formula, theory, remark, εs
amorphous Ge₃₇Te₂₀S₄₃ (at.%), ML-DFT-r2SCAN, a learned potential made the glass, 12.0
amorphous Si₀.₆₆Y₀.₃₄O₀.₉₉N₀.₅₆, ML-DFT-r2SCAN, a learned potential made the glass, 10.8